{"formula": "triclinic C8H8N2O", "sg": "#2", "case": "neutral O-site vacancy, O-rich", "xc": "ML-r2SCAN+rVV10", "energy of formation [eV]": 2.9}
{"formula": "tetragonal Sm2PbTe", "sg": "#141", "case": "neutral Pb-site vacancy, Pb-rich", "xc": "ML-r2SCAN meta-GGA", "energy of formation [eV]": 2.4}
{"formula": "monoclinic Bi3MoO6Cl3", "sg": "#11", "case": "neutral Cl-site vacancy, Cl-rich", "xc": "ML-r2SCAN meta-GGA", "energy of formation [eV]": 2.4}
{"formula": "ScTcC2", "sg": "P63/mmc", "case": "neutral Tc vacancy, Tc-rich", "xc": "ML-r2SCAN meta-GGA", "energy of formation [eV]": 3.4}
{"formula": "cubic ErOsGa3", "sg": "#221", "case": "neutral Er-site vacancy, Er-rich", "xc": "ML-r2SCAN meta-GGA", "energy of formation [eV]": 3.2}
{"formula": "BiGaO4", "sg": "P-421m", "case": "neutral O vacancy, O-rich", "xc": "ML-r2SCAN meta-GGA", "energy of formation [eV]": 1.1}
{"formula": "monoclinic Cs20Li2Cu8GeNb8MoS40", "sg": "#5", "case": "neutral Cu-site vacancy, Cu-rich", "xc": "ML-r2SCAN meta-GGA", "energy of formation [eV]": 1.5}
{"formula": "orthorhombic Rb2Pd3S4", "sg": "#69", "case": "neutral Pd-site vacancy, Pd-rich", "xc": "ML-r2SCAN+rVV10", "energy of formation [eV]": 2.3}
{"formula": "Cs2AgAlSb2", "sg": "C2/c", "case": "neutral Al vacancy, Al-rich", "xc": "ML-r2SCAN+rVV10", "energy of formation [eV]": 2.0}
{"formula": "monoclinic Ga2TaO3", "sg": "#7", "case": "neutral O-site vacancy, O-rich", "xc": "ML-r2SCAN meta-GGA", "energy of formation [eV]": 5.1}
{"formula": "monoclinic Rb2Li5GaPd3O8", "sg": "#14", "case": "neutral O-site vacancy, O-rich", "xc": "ML-r2SCAN meta-GGA", "energy of formation [eV]": 3.4}
{"formula": "GdRhO3", "sg": "R-3c", "case": "neutral Gd vacancy, Gd-rich", "xc": "ML-r2SCAN meta-GGA", "energy of formation [eV]": 9.2}